Estimates, from a fitted model

Columns: ML-estimated shear modulus [gigapascals]; ML-estimated Debye temperature [kelvin]
calcium fluoroberyllate (CaBeF4) (#14) is 27.4 436
Y2Zr3Zn3Co2W3 is 50 275
Ba0.42Ni4Sn5.7Sb6.3 is 46.3 271
Er2Ni3Si5 is 79 444
Ca4MnNiSnF16 is 30.1 389
Fe0.87Mn0.0967Ga0.3333 is 58 375
Si2As2O is 23.8 304
SrOMn is 45.8 351
Y2W3O12 is 24.7 281
Mn2.43Fe0.47Sr0.0096Ca0.1104Al1.98Si3O12 is 97 727
F6PbW (#225) is 15.7 190
Ni4Pd9 is 59 317
Fe2.525Dy0.4Ca0.081Mg0.069Al1.9Si3O12 is 95 703
GdC4NO9 is 15.5 305
TiC0.44N0.56 (Fm-3m) is 200 934
Eu2S3 is 33.7 264